Compound, Symmetry, Theory, Ratio of bulk to shear moduli (K/G)
tetragonal TeZrAs, P4/nmm, ML-r2SCAN+rVV10, 1.72
monoclinic Rh2PtCdO6, Pm, ML-r2SCAN, 2.83
Sr2Fe2CuAs2O2, I-4m2, ML-r2SCAN, 1.69
tetragonal MoVNaKO6, P4/nmm, ML-r2SCAN, 1.61
orthorhombic Rh5SrP2, Immm, ML-r2SCAN, 2.48
BaPdIrSb2, I4/mmm, ML-r2SCAN+rVV10, 2.69
SbO(PO4), P212121, ML-r2SCAN, 1.53
hexagonal GaSnTa, P-6m2, ML-r2SCAN, 2.01